Surrogate-model predictions

According to ML-r2SCAN+rVV10, Sr2B2O5(001) [P2_1/c]/LaAlO3(11-20) [R-3c] has a work of separation of 1.33 J/m².
At the ML-r2SCAN+rVV10 level, Nd2O3(0001) [P-3m1]/MgGeAs2(110) [I-42d] shows a work of separation of 1.04 J/m².
At the ML-r2SCAN+rVV10 level, I-42d AgGaTe2(110) on Fm-3m Mg2Si(110) shows a work of separation of 1.37 J/m².
According to ML-r2SCAN+rVV10, Pm-3m Ni3Si(110) on Fd-3m ScNi2(111) has a work of separation of 4.42 J/m².
At the ML-r2SCAN+rVV10 level, R-3m KPrO2(10-14) on F-43m ZnS(110) shows a work of separation of 0.59 J/m².
According to ML-r2SCAN+rVV10, the LaInO3(010)–Cd(0001) interface (remark: this method failed a lab check: a work of adhesion's change between two substrates) has a work of separation of 1.8 J/m².
According to ML-r2SCAN+rVV10, the TiSi-terminated Ti5Si3(10−11)–Rh(001) interface (remark: this method has passed no lab check, and failed one on pairs that react) has a work of separation of 5.57 J/m².
At the ML-r2SCAN+rVV10 level, Ca3GeO(110) [Imma]/PbTi3O7(001) [P2_1/m] shows a work of separation of 1.83 J/m².
According to ML-r2SCAN+rVV10, the TiN(110)–CuPd(110) interface (remark: this method has passed no lab check, and failed one on pairs that react) has a work of separation of 3.28 J/m².
According to ML-r2SCAN+rVV10, P4/mmm CuAu(101) on R3m GeTe(11-20) (remark: this method failed a lab check: work of separation) has a work of separation of 1.39 J/m².
According to ML-r2SCAN+rVV10, NbAu2(10-10) [P6/mmm]/Ba3SnO(100) [Pm-3m] has a work of separation of 2.02 J/m².
According to ML-r2SCAN+rVV10, Sc2C(0001) [P-3m1]/Pd(110) [Fm-3m] has a work of separation of 4.56 J/m².
At the ML-r2SCAN+rVV10 level, P-3m1 BaMg2P2(10-11) on P-3m1 SrMg2N2(10-11) shows a work of separation of 0.93 J/m².
At the ML-r2SCAN+rVV10 level, Co(100) [Fm-3m]/Nb2B3(010) [Cmcm] shows a work of separation of 4.32 J/m².
At the ML-r2SCAN+rVV10 level, Na(100) [Im-3m]/Fe2B(101) [I4/mcm] shows a work of separation of 1.17 J/m².
According to ML-r2SCAN+rVV10, TmMg(110) [Pm-3m]/GaS(0001) [P6_3/mmc] (remark: this method failed a lab check: work of separation) has a work of separation of 1.22 J/m².
At the ML-r2SCAN+rVV10 level, RbAu(100) [Pm-3m]/LiCl(100) [Fm-3m] shows a work of separation of 0.3 J/m².
At the ML-r2SCAN+rVV10 level, Ni3B(010) [Pnma]/WN(10-10) [P-6m2] shows a work of separation of 2.93 J/m².
According to ML-r2SCAN+rVV10, Ni3P(110) [I-4]/ScPd3(100) [Pm-3m] has a work of separation of 3.25 J/m².
At the ML-r2SCAN+rVV10 level, Hf5Ge3(10-11) [P6_3/mcm]/Pd(111) [Fm-3m] shows a work of separation of 4.49 J/m².
At the ML-r2SCAN+rVV10 level, Te2O5(10-1) [P2_1]/SnO2(100) [P4_2/mnm] shows a work of separation of 1.88 J/m².
At the ML-r2SCAN+rVV10 level, Nb2B3(010) [Cmcm]/TaSi2(10-10) [P6_422] shows a work of separation of 3.97 J/m².
According to ML-r2SCAN+rVV10, P6/mmm ScB2(11-20) on F-43m ZnS(100) (remark: this method failed a lab check: work of separation) has a work of separation of 1.94 J/m².
According to ML-r2SCAN+rVV10, RuAl(100) [Pm-3m]/PtO2(010) [Pnnm] (remark: this method failed a lab check: work of separation) has a work of separation of 4.14 J/m².